| compound | method | interface energy per unit area [J/m2] |
|---|---|---|
| Nb on O-terminated diamond(001) | ML-r²SCAN | -5.03 |